Estimated by a model fitted to DFT

compound	method	remark	result
Cmcm Hf3AlN(001)/Fd-3m LiZn(111) stack	ML-predicted r²SCAN+rVV10	-	work of interfacial separation 2.2 J/m²
Fm-3m PaAs(100)/P4/mmm Ba2Nb5O9(001) stack	ML-predicted r²SCAN+rVV10	-	work of interfacial separation 1.8 J/m²
P63/mcm Ti5Si3(0001) on R-3m Sb(0001)	ML-predicted r²SCAN+rVV10	-	work of interfacial separation 2.2 J/m²
R-3c Al2O3(11-23)/P2/c GdTaO4(010) stack	ML-predicted r²SCAN+rVV10	-	work of interfacial separation 1.4 J/m²
Hf(0001) on an Al-terminated 312 MAX-structured Ti3AlC2(0001) substrate	ML-predicted r²SCAN+rVV10	this method has passed no lab check, and failed one on pairs that react	work of separation (WoS) 3.6 J/m²
I4/mcm Co2B(211) on Fm-3m ZrN(100)	ML-predicted r²SCAN+rVV10	-	work of interfacial separation 3 J/m²
I4/mcm Ta2Si(101)/I4/mcm Co2B(101) stack	ML-predicted r²SCAN+rVV10	-	work of interfacial separation 4.8 J/m²
R-3c Zr3O(0001) on R-3m MgB9N(0001)	ML-predicted r²SCAN+rVV10	this method failed a lab check: work of separation	work of interfacial separation 3.7 J/m²
Fd-3m YNi2(111) on Fm-3m NdSe(100)	ML-predicted r²SCAN+rVV10	-	work of interfacial separation 1.9 J/m²